crystal	space group	method	minimum unscreened ħω_p over polarizations [eV]
LaRh9Al2	I41/amd	ML-r2SCAN meta-GGA	2.79
Ag₃LaCa	I4/mmm	ML-r2SCAN meta-GGA	3.25
Ta4TiSi4	Pmm2	ML-r2SCAN meta-GGA	2.58
FePd₂La	Pnma	ML-r2SCAN meta-GGA	2.04
Cu₉TiScMg₃Si₂	P4/nmm	ML-r2SCAN meta-GGA	3.23
IrMn₂N	R3m	ML-r2SCAN meta-GGA	2.61
CuPt₂Pd₈	C2/m	ML-r2SCAN meta-GGA	4.31
Y11ZrAl4N7	Fm-3m	ML-r2SCAN meta-GGA	1.33
HoIGe	P-62m	ML-r2SCAN meta-GGA	0.45
Pd₃Sc₂Ti	P-62m	ML-r2SCAN meta-GGA	2.54
Pd₂ZrGe	Pnma	ML-r2SCAN meta-GGA	1.74
Mg8RhCu2	Immm	ML-r2SCAN meta-GGA	4.53
Au₇Fe₈Hf₃Ca	P-31m	ML-r2SCAN meta-GGA	2.29
Be₈Ti₂ZrLa₃B₄	Cmmm	ML-r2SCAN meta-GGA	2.02
Ga₃CuPd₄	Pmmm	ML-r2SCAN meta-GGA	5.27
GaPt₄Sr₂Ge₃	P-4m2	ML-r2SCAN meta-GGA	3.05
Ag₂CrMnSr₂Sb₂	P-31m	ML-r2SCAN meta-GGA	0.99
WCo2	I4/mmm	ML-r2SCAN meta-GGA	3.25
V₂TiIn₂Se₆	C2/m	ML-r²SCAN+rVV10	0.85
Zn₁₅As₁₅Ir₁₈Ru₂W₁₀	C222	ML-r2SCAN meta-GGA	1.77
Zn₈Ag₂Rh	C2/m	ML-r2SCAN meta-GGA	5.72
Ru₇Pd₇Ni₁₅Mn₃Hf₄	P4/mmm	ML-r2SCAN meta-GGA	1.94
Zn₃Sc₅	Imm2	ML-r2SCAN meta-GGA	1.50
Sb₆Pt₂Se₃S	Pm	ML-r2SCAN meta-GGA	1.69
YCu2GaSi	I4mm	ML-r2SCAN meta-GGA	5.61
AlInZrNi	Cmmm	ML-r2SCAN meta-GGA	2.65
La₂Zn₆Si₃Pd₄Au₇	P-4m2	ML-r2SCAN meta-GGA	3.12
Nb2CrRu	P4/mmm	ML-r2SCAN meta-GGA	4.34
PtAlB	Cmc2₁	ML-r2SCAN meta-GGA	2.99
GaAuB₄	P6/mmm	ML-r2SCAN meta-GGA	4.51
Mg2PtAl	P63/mmc	ML-r2SCAN meta-GGA	3.16
Ga₃Y₂Ge₂	C2/m	ML-r2SCAN meta-GGA	4.10